Estimated by a model fitted to DFT

Al3Sc(111)/thortveitite-type Y2Si2O7(111) was studied in ML-estimated r2SCAN+rVV10 (remark: this method failed a lab check: a work of adhesion's change between two substrates), where its work of separation equals 0.98 J/m².
Pb(111)/ZrO2(100) (polar orthorhombic hafnia type) was studied in ML-estimated r2SCAN+rVV10 (remark: this method failed a lab check: a work of adhesion's change between two substrates), where its work of separation equals 0.45 J/m².
Within ML-estimated r2SCAN+rVV10, the cubic Mo3Si(110)/cubic AlP(110) interface (remark: this method failed a lab check: work of separation) is found to have a work of separation of 2.83 J/m².
Pt3Sn(111)/Al-terminated 312 MAX-type Ti3AlC2(0001) was studied in ML-estimated r2SCAN+rVV10 (remark: this method has passed no lab check, and failed one on pairs that react), where its work of separation equals 3.75 J/m².
the rhombohedral Ni3C(10-14)/cubic Ag(100) interface was studied in ML-estimated r2SCAN+rVV10, where its work of separation equals 2.68 J/m².
P63/mmc Ti2AlC(0001) on P63/mmc Tm(10-11) was studied in ML-estimated r2SCAN+rVV10, where its work of separation equals 3.05 J/m².
Within ML-estimated r2SCAN+rVV10, the orthorhombic Ru4Si3(010)/orthorhombic BiTaO4(010) interface (remark: this method failed a lab check: work of separation) is found to have a work of separation of 0.62 J/m².
P63/mmc Tc(10-10) on Ima2 Ba2In2O5(100) was studied in ML-estimated r2SCAN+rVV10 (remark: this method failed a lab check: work of separation), where its work of separation equals 2.59 J/m².
Within ML-estimated r2SCAN+rVV10, the rhombohedral PtCoO2(01-12)/cubic Co2MnSi(111) interface is found to have a work of separation of 3.13 J/m².
the cubic NdPt2(110)/rhombohedral NaInSe2(10-14) interface was studied in ML-estimated r2SCAN+rVV10 (remark: this method failed a lab check: work of separation), where its work of separation equals 1.45 J/m².
Within ML-estimated r2SCAN+rVV10, the orthorhombic NiSb2(010)/hexagonal LiNbO2(0001) interface (remark: this method failed a lab check: work of separation) is found to have a work of separation of 0.74 J/m².
Within ML-estimated r2SCAN+rVV10, the orthorhombic FeB(110)/cubic NbN(100) interface is found to have a work of separation of 2.44 J/m².
Within ML-estimated r2SCAN+rVV10, P4/mmm PdHg(101) on Pmmn Ag3Sn(021) is found to have a work of separation of 1.91 J/m².
Pnma PtSi(100) on R-3m Bi2Se3(0001) was studied in ML-estimated r2SCAN+rVV10 (remark: this method failed a lab check: work of separation), where its work of separation equals 0.55 J/m².
Within ML-estimated r2SCAN+rVV10, the cubic TiRu(111)/hexagonal ZnS(0001)B interface (remark: this method failed a lab check: work of separation) is found to have a work of separation of 2.61 J/m².
Within ML-estimated r2SCAN+rVV10, the hexagonal Mn5Ge3(10-10)/tetragonal AlInAs2(100) [zincblende (110)] interface (remark: this method failed a lab check: work of separation) is found to have a work of separation of 1.46 J/m².
Ru(0001)/scheelite-type LiYF4(101) was studied in ML-estimated r2SCAN+rVV10 (remark: this method failed a lab check: a work of adhesion's change between two substrates), where its work of separation equals 0.59 J/m².
Within ML-estimated r2SCAN+rVV10, the tetragonal Ta2Si(211)/hexagonal Nb2AlC(0001) interface is found to have a work of separation of 5.01 J/m².
Within ML-estimated r2SCAN+rVV10, the orthorhombic ScAlO3(001)/cubic Na2Te(110) interface is found to have a work of separation of 0.91 J/m².
the cubic HfIr3(100)/cubic YSe(100) interface was studied in ML-estimated r2SCAN+rVV10, where its work of separation equals 3.54 J/m².
Within ML-estimated r2SCAN+rVV10, the tetragonal MnPt(101)/rhombohedral HgIn(10-14) interface is found to have a work of separation of 2 J/m².
Cmcm ZrSi2(001) on Pnma SrTa2O6(100) was studied in ML-estimated r2SCAN+rVV10 (remark: this method failed a lab check: work of separation), where its work of separation equals 1.22 J/m².
Within ML-estimated r2SCAN+rVV10, the cubic ScNi2(110)/cubic SrTl(100) interface is found to have a work of separation of 2.59 J/m².
Within ML-estimated r2SCAN+rVV10, TiN(001)/Ga2O3(010) (β-gallia type) (remark: this method failed a lab check: a work of adhesion's change between two substrates) is found to have a work of separation of 1.97 J/m².
Within ML-estimated r2SCAN+rVV10, the tetragonal K2PtCl4(001)/tetragonal Cs2HgO2(001) interface is found to have a work of separation of 0.42 J/m².
Within ML-estimated r2SCAN+rVV10, the cubic TbMg(100)/monoclinic HfS3(001) interface (remark: this method failed a lab check: work of separation) is found to have a work of separation of 2.88 J/m².
Within ML-estimated r2SCAN+rVV10, the tetragonal V3S(110)/cubic Ti3InN(100) interface is found to have a work of separation of 3.33 J/m².
Within ML-estimated r2SCAN+rVV10, the cubic KF(100)/HfO2(110) [Pca21] interface is found to have a work of separation of 1.24 J/m².
the cubic Ag(110)/monoclinic MoTe2(001) interface was studied in ML-estimated r2SCAN+rVV10, where its work of separation equals 0.93 J/m².
Within ML-estimated r2SCAN+rVV10, the cubic Fe(110)/monoclinic Ca3WO6(010) interface (remark: this method failed a lab check: work of separation) is found to have a work of separation of 1.77 J/m².
I4/mmm In(001) on P-31m CdAs2O6(10-12) was studied in ML-estimated r2SCAN+rVV10 (remark: this method failed a lab check: work of separation), where its work of separation equals 1.47 J/m².
the cubic LaRu2(100)/cubic ZrMo2(100) interface was studied in ML-estimated r2SCAN+rVV10, where its work of separation equals 5.28 J/m².